# ML estimates for known or invented materials (not first-principles results)

P2O7 in P-1 | ML-r2SCAN+rVV10 (remark: without LO-TO splitting) | highest optical phonon frequency at Γ: 1481 cm⁻¹
KMnH2BP2O9 in P21/c | ML-r2SCAN+U (remark: without LO-TO splitting) | highest optical phonon frequency at Γ: 3129 cm⁻¹
Sr5Sb2O10 in P21 | ML-r2SCANh (remark: without LO-TO splitting) | highest optical phonon frequency at Γ: 740 cm⁻¹
LaMg11Al in C2/m | ML-DFT-r2SCAN (remark: without LO-TO splitting) | highest optical phonon frequency at Γ: 340 cm⁻¹
BaAg2ZrTe4 in I222 | ML-r2SCAN+rVV10 (remark: without LO-TO splitting) | highest optical phonon frequency at Γ: 210 cm⁻¹
Sr2FeCu3O6 in C2/c | ML-r2SCAN+U (remark: without LO-TO splitting) | highest optical phonon frequency at Γ: 643 cm⁻¹
CaBi2Te4 in R-3m | ML-r2SCAN+rVV10 (remark: without LO-TO splitting) | highest optical phonon frequency at Γ: 200 cm⁻¹
inverse weberite MnGaF5·2H2O | ML-r2SCAN+U (remark: without LO-TO splitting) | highest optical phonon frequency at Γ: 3742 cm⁻¹
C12H10Ho2O16 in P-1 | ML-DFT-r2SCAN (remark: without LO-TO splitting) | highest optical phonon frequency at Γ: 3531 cm⁻¹
Mn2ScO6 in P321 | ML-DFT-r2SCAN (remark: without LO-TO splitting) | highest optical phonon frequency at Γ: 713 cm⁻¹
SrSn(AsO4)2 in C2/m | ML-PBE0 (remark: without LO-TO splitting) | highest optical phonon frequency at Γ: 963 cm⁻¹
Y3CuSnS7 in P63 | ML-DFT-r2SCAN (remark: without LO-TO splitting) | highest optical phonon frequency at Γ: 391 cm⁻¹
SiP2 in Pbam | ML-r2SCAN+rVV10 (remark: without LO-TO splitting) | highest optical phonon frequency at Γ: 537 cm⁻¹
DyVSe4 in I41/a | ML-DFT-r2SCAN (remark: without LO-TO splitting) | highest optical phonon frequency at Γ: 338 cm⁻¹
SrCa2SnTe4 in Pca21 | ML-r2SCAN+rVV10 (remark: without LO-TO splitting) | highest optical phonon frequency at Γ: 185 cm⁻¹
SrHfSi3O9 in P-6c2 | ML-DFT-HSE06 (remark: without LO-TO splitting) | highest optical phonon frequency at Γ: 1146 cm⁻¹